Within ML-r²SCAN+rVV10, AgCd2GaS4(010) [Pmn2_1]/BaAu2S4(100) [I4_1/a] (remark: this method failed a lab check) is found to have a W_sep of 0.71 J/m^2. Fluorine replacing tellurium (F_{Te}) in orthorhombic Rb2Te3 in No. 62 was studied in ML-r²SCAN+rVV10 with HSE06 band edges (remark: further charges may be stable), where its trap level Et − Ev (0/1+) equals 0.44 eV. trigonal ordered Ba0.75Sr0.25Fe2 in No. 156 was studied in ML-DFT (r2SCAN), where its plasma frequency equals 1.96 eV. Within ML-r²SCAN+rVV10, Mg(0001) deposited on TiSi2(111) (C49 type) (remark: this method failed a lab check) is found to have a W_sep of 1.56 J/m^2. Na3GeAs2 in P63/mmc was studied in ML-DFT (r2SCAN), where its formation energy per atom equals -0.46 eV per atom. a RhBi contact to Si(001) was studied in ML-DFT (r2SCAN), where its interfacial energy γ equals -0.56 J/m^2. Within ML-hybrid DFT (HSE06), trigonal Ba6In3O14 in No. 143 is found to have a hole effective mass mp* of 9.5 m₀. Within ML-r²SCAN+U+rVV10, cubic CdCr2Se4 in No. 227 is found to have a bulk modulus B0 of 77 GPa. a-Ge-As-Se (36 at.% As and 25 at.% Se, balance Ge) was studied in ML-r²SCAN+rVV10 (remark: a learned potential made the glass), where its formation energy E_f equals 0.00 eV per atom. Within ML-r²SCAN with hybrid band edges, a-Sc0.8Al0.2O1.5 in contact with SiGe (remark: a learned potential made the glass; this method failed a lab check) is found to have an electron tunneling barrier of 2.16 eV. Within an ML model of the study of a defect (r²SCAN+rVV10, against HSE06's band edges, with one trapped carrier's self-interaction removed), phosphorus replacing tellurium (P_{Te}) in tetragonal GdAgTe2 in No. 113 (remark: further charges may be stable) is found to have a defect formation energy (DFE) with EF at the center of the band gap, under defect-favoring growth conditions of 0.69 eV. Within ML-DFT (r2SCAN), trigonal Ba3SrTa6Sb2O24 in No. 164 is found to have an electronic contribution to the dielectric constant of 4.04. a (011)-oriented monoclinic NaCaSbTe3 surface in No. 8 (from the bulk band edges) was studied in ML-r²SCAN+rVV10, where its ionization potential equals 4.76 eV. monoclinic GaNbMoO7 in No. 14 was studied in ML-r²SCAN+rVV10, where its formation energy per atom equals -2.37 eV per atom. Within ML-DFT (r2SCAN), a (010)-oriented monoclinic Lu2SCl4 surface in No. 15 is found to have an ionization potential of 7.44 eV. Within ML-r²SCAN+rVV10, W(110) on ZnWO4(010) (wolframite structure) (remark: this method failed a lab check) is found to have a W_sep of 1.65 J/m^2. Within ML-DFT (r2SCAN), orthorhombic HfGa4Cu2H2O10 in No. 31 is found to have a bulk modulus B0 of 155 GPa. Bismuth replacing sulfur (Bi_{S}) in rhombohedral P2TeS6 in No. 146 (in the growth that favours it most) was studied in ML-r²SCAN+rVV10 with HSE06 band edges (remark: further charges may be stable), where its ΔHf (EF = E_VBM + Eg/2) equals 1.76 eV. Within ML-hybrid DFT (HSE06), triclinic Sr7CdHf8F48 in No. 1 is found to have a predicted band gap of 8.29 eV. tetragonal CuCo4Ga3 in No. 123 was studied in ML-DFT (r2SCAN), where its bulk modulus B0 equals 168 GPa. TaIn2Cu3TePt2 in P3m1 was studied in ML-DFT (r2SCAN), where its bulk modulus B0 equals 101 GPa. Within ML-DFT (r2SCAN), a (100)-oriented triclinic K16Ti7O20(O2)2 surface in No. 1 is found to have a surface formation energy of 0.41 J/m^2. Within ML-r²SCAN+rVV10 with HSE06 band edges, 1L BiOCl on an Os(10-10) electrode (remark: this method failed a lab check) is found to have an n-type Schottky barrier of -0.22 eV. tetragonal SrS3 in No. 113 was studied in ML-DFT (r2SCAN), where its r2SCAN-BTE orientationally averaged lattice thermal conductivity at 300 K in the isotopically pure limit equals 1.47 W m⁻¹ K⁻¹. Within ML-r²SCAN and r²SCAN+rVV10, rhombohedral PtSe2 in No. 166 is found to have a low-frequency dielectric constant of 15.4. Within ML-r²SCAN+rVV10, amorphous TiO$_2$-CaO-Al$_2$O$_3$ (44 mol% CaO and 4.7 mol% Al$_2$O$_3$, balance TiO$_2$) (remark: a learned potential made the glass) is found to have a density of 3.44 g/cm3. Within ML-r²SCAN0, monoclinic Ca2Zr3O8 in No. 12 (remark: without LO-TO splitting) is found to have a highest optical phonon frequency at Γ of 678 cm⁻¹. BaYb2Hf3O10 in Cm was studied in ML-DFT (r2SCAN), where its hole effective mass mp* equals 7.4 m₀. Within ML-r²SCAN+D3, a-Ga-Se-Si (34 at.% Se and 11 at.% Si, balance Ga) (remark: a learned potential made the glass) is found to have a predicted gap without tail states of 1.70 eV. Within ML-DFT (r2SCAN), hexagonal In3W2Se7 in No. 174 is found to have an electronic contribution to the dielectric constant of 9.8. β-Al0.25In0.25Ga1.5O3/β-Al0.5Ga1.5O3 on β-Al1.25In0.25Ga0.5O3(−201) was studied in an ML model of a dielectric-dependent hybrid with spin–orbit coupling (remark: this method failed a lab check), where its valence band offset (β-Al0.25In0.25Ga1.5O3 relative to β-Al0.5Ga1.5O3) equals 0.18 eV. monoclinic Ti4V4Mo3 in No. 12 was studied in ML-DFT (r2SCAN), where its plasma frequency equals 2.68 eV.